Learned estimates of DFT results for known or invented materials.

* Pt4BeMg2Si in P21, (10-1) surface: ML-PBEsol surface energy 1.46 J/m2
* (101)-oriented V5ZnSb2 surface in I4/mcm: an ML model of the study of adsorption in HSE06+D4 (starting from r²SCAN's structures) ΔE_ads(CO) at the HSE06-D4 level -3.06 eV
* (2-1-16)-oriented Sc8Au6Al surface in R-3: ML-r²SCAN work function φ 3.44 eV
* Sc5Fe2Cu in I4/mcm: ML-r²SCAN plasma frequency ω_p 1.96 eV
* Fm-3m platinum(100) on P6_3mc magnesium telluride (11-20): ML-r²SCAN+rVV10 with HSE06 band edges (remark: this method failed a lab check) electron injection barrier 1.54 eV
* Na3Sm2Zr6Zn3F39 in Imm2: ML-HSE06 (remark: 4f levels left out) predicted band gap E_g 7.81 eV
* WO3 in P-421m, (101) surface, from the bulk band edges: ML-HSE06 E_vac − E_VBM 9.25 eV
* (001)-oriented InCl2·H2O surface in Pnma, from the bulk band edges: ML-HSE06 E_vac − E_VBM 7.63 eV
* YN in Pmn21: ML-HSE06+D3 formation energy per atom -1.76 eV per atom
* AlxGa1−xAs (x = 0.1875)–InxGa1−xAs (x = 0.5) heterointerface, (110) orientation, at the in-plane lattice constant of In0.25Al0.0625Ga0.6875As: ML-HSE06 with spin–orbit coupling (remark: this method failed a lab check) hole barrier from the first layer into the second layer -0.17 eV
* HfTi2Si in Cmcm: ML-r²SCAN predicted band gap E_g 0.00 eV
* PtSiC6 in P2/m: ML-r²SCAN+D4 formation energy per atom 0.17 eV per atom
* a-ZrO2 covered by Ni3Pt: ML-r²SCAN (remark: a learned potential made the glass) unrelaxed work of separation 1.90 J/m2
* SrCdGaSbO6 in R3: ML-HSE06 formation energy per atom -1.85 eV per atom
* Zn3Ge21Te8O16 in I222, In on Zn's site, in the growth that favours it most: ML-r²SCAN+rVV10 with HSE06 band edges (remark: further charges may be stable) midgap formation energy 0.79 eV
* a-Fe–Ga–P (73 at.% Fe, 16 at.% Ga and 11 at.% P): ML-r²SCAN (remark: a learned potential made the glass; the modulus is about 15% above a fully relaxed glass's) Young's modulus 132 GPa